Values estimated by a neural network for known or invented materials (not calculations):

Calculations on amorphous Ti0.8Zn0.2O1.8 on 4H-SiC with ML-r2SCAN with hybrid band edges (remark: a learned potential made the glass; this method failed a lab check) yield a conduction-band edge of the insulator above that of the semiconductor of -0.3 eV.